Surrogate-model predictions

Task: estimate the surrogate r²SCAN+rVV10 result for tetragonal W5Si3(100) on top of cubic GdSb(100).
Answer: W_sep 2.5 J/m2

Q: What does surrogate r²SCAN+rVV10 give for orthorhombic Pt2Ge3(100) on top of rhombohedral PtCoO2(11-20)?
A: The W_sep is 2.6 J/m2.

Task: estimate the surrogate r²SCAN+rVV10 result for tetragonal Nb5Si3(100) on top of tetragonal VNi3(001).
Answer: W_sep 4.7 J/m2

Task: estimate the surrogate r²SCAN+rVV10 result for cubic PtSn2(111) on top of rhombohedral Al2O3(0001) (remark: this method failed a lab check: work of separation).
Answer: W_sep 1.3 J/m2

Task: estimate the surrogate r²SCAN+rVV10 result for cubic Co2FeAl(100) on top of cubic FeCo(110).
Answer: W_sep 4.4 J/m2

Task: estimate the surrogate r²SCAN+rVV10 result for cubic YPt3(110) on top of orthorhombic Ca2SiO4(100) (remark: this method failed a lab check: work of separation).
Answer: W_sep 1.4 J/m2

Q: What does surrogate r²SCAN+rVV10 give for hexagonal CuAlO2(10-10) on top of tetragonal AgLaOS(001)?
A: The W_sep is 0.7 J/m2.

Task: estimate the surrogate r²SCAN+rVV10 result for cubic ScAs(100) on top of cubic Mo3Si(100).
Answer: W_sep 2.1 J/m2

Q: What does surrogate r²SCAN+rVV10 give for tetragonal WSi2(001) on top of rhombohedral InGaZnO4(11-20) (remark: this method failed a lab check: work of separation)?
A: The W_sep is 2.5 J/m2.

Q: What does surrogate r²SCAN+rVV10 give for Fm-3m HfC(100) on Fm-3m BaTe(100) (remark: this method failed a lab check: work of separation)?
A: The W_sep is 0.6 J/m2.

Q: What does surrogate r²SCAN+rVV10 give for W(110) [Im-3m] on top of monoclinic ScTaO4(110) (remark: this method failed a lab check: work of separation)?
A: The W_sep is 1.4 J/m2.

Task: estimate the surrogate r²SCAN+rVV10 result for cubic Ta(110) on top of hexagonal LaZn5(11-21).
Answer: W_sep 3.1 J/m2

Q: What does surrogate r²SCAN+rVV10 give for I4/mmm Ca2ZnN2(110) on Fd-3m Ge(110)?
A: The W_sep is 1.4 J/m2.

Task: estimate the surrogate r²SCAN+rVV10 result for cubic ZrIr3(100) on top of tetragonal SrMoO4(001) (remark: this method failed a lab check: work of separation).
Answer: W_sep 1.7 J/m2

Task: estimate the surrogate r²SCAN+rVV10 result for hexagonal Mo2GaC(0001) on top of tetragonal YPO4(100) (remark: this method failed a lab check: work of separation).
Answer: W_sep 1.2 J/m2

Q: What does surrogate r²SCAN+rVV10 give for tetragonal CrO2(100) on top of orthorhombic SrCO3(100) (remark: this method failed a lab check: work of separation)?
A: The W_sep is 1.1 J/m2.

Q: What does surrogate r²SCAN+rVV10 give for cubic Nb3Sn(100) on top of cubic GeTe(100) (remark: this method failed a lab check: work of separation)?
A: The W_sep is 2.4 J/m2.

Q: What does surrogate r²SCAN+rVV10 give for Fd-3m LaRh2(111) on R-3m PtCoO2(0001)?
A: The W_sep is 4.4 J/m2.

Q: What does surrogate r²SCAN+rVV10 give for orthorhombic V2MoO8(010) on top of cubic AlP(110)?
A: The W_sep is 1.8 J/m2.

Task: estimate the surrogate r²SCAN+rVV10 result for cubic Na(111) on top of cubic DyH2(110).
Answer: W_sep 0.7 J/m2

Q: What does surrogate r²SCAN+rVV10 give for I4/mcm Cr5B3(101) on P63/mmc Hf(10-11)?
A: The W_sep is 5.2 J/m2.

Task: estimate the surrogate r²SCAN+rVV10 result for rhombohedral B13C2(0001) on top of tetragonal Sn(100).
Answer: W_sep 1.8 J/m2

Task: estimate the surrogate r²SCAN+rVV10 result for orthorhombic Bi2TeO5(100) on top of tetragonal Si3Ge(110) [diamond structure (100)].
Answer: W_sep 1.2 J/m2

Task: estimate the surrogate r²SCAN+rVV10 result for hexagonal LiO(10-10) on top of orthorhombic BaZnF4(010).
Answer: W_sep 0.4 J/m2

Q: What does surrogate r²SCAN+rVV10 give for cubic TaN(100) on top of rhombohedral CaGa2As2(11-20) (remark: this method failed a lab check: work of separation)?
A: The W_sep is 1.3 J/m2.

Q: What does surrogate r²SCAN+rVV10 give for cubic HoHg(100) on top of tetragonal Zr3Ge(100)?
A: The W_sep is 2.9 J/m2.

Task: estimate the surrogate r²SCAN+rVV10 result for hexagonal TaSi2(0001) on top of cubic CdS(111)A (remark: this method failed a lab check: work of separation).
Answer: W_sep 1.2 J/m2

Q: What does surrogate r²SCAN+rVV10 give for Ru(0001) on TaSi2(10−11) (C40 structure) (remark: this method has passed no lab check, and failed one on pairs that react)?
A: The W_sep is 4.5 J/m2.

Q: What does surrogate r²SCAN+rVV10 give for Fm-3m PbS(111) on Pbca HfO2(001)?
A: The W_sep is 0.5 J/m2.

Task: estimate the surrogate r²SCAN+rVV10 result for tetragonal TaRu(111) on top of cubic ThRh3(100).
Answer: W_sep 5.9 J/m2

Task: estimate the surrogate r²SCAN+rVV10 result for orthorhombic Nb3B4(001) on top of cubic LaZn(110).
Answer: W_sep 3.2 J/m2

Q: What does surrogate r²SCAN+rVV10 give for orthorhombic LaRh(001) on top of cubic Ti3InN(100)?
A: The W_sep is 2.6 J/m2.